Zn<sub>3</sub>Al/a-Al<sub>2</sub>O<sub>3</sub> gate stack by ML-r²SCAN (remark: a learned potential made the glass; this method failed a lab check) → effective work function 3.74 eV
largely disordered Be3Ni on amorphous Al2O3 by ML-r²SCAN (remark: a learned potential made the glass; this method failed a lab check) → effective work function 3.98 eV
crystalline Ti<sub>3</sub>AlN<sub>4</sub>/a-SiO<sub>2</sub> gate stack by ML-r²SCAN (remark: a learned potential made the glass; this method failed a lab check) → effective work function 3.40 eV
SrZr/a-ZrO<sub>2</sub> gate stack by ML-r²SCAN (remark: a learned potential made the glass; this method failed a lab check) → effective work function 3.56 eV
largely disordered W<sub>3</sub>Al/a-Al<sub>2</sub>O<sub>3</sub> gate stack by ML-r²SCAN (remark: a learned potential made the glass; this method failed a lab check) → effective work function 4.08 eV
crystalline Cd/a-ZrO<sub>2</sub> gate stack, with 7 O/nm² at the interface by ML-r²SCAN (remark: a learned potential made the glass; this method failed a lab check) → effective work function 4.99 eV
PtV on amorphous Al2O3 with 7 O/nm² between them by ML-r²SCAN (remark: a learned potential made the glass; this method failed a lab check) → effective work function 5.54 eV
WCa on amorphous HfO2 by ML-r²SCAN (remark: a learned potential made the glass; this method failed a lab check) → effective work function 3.27 eV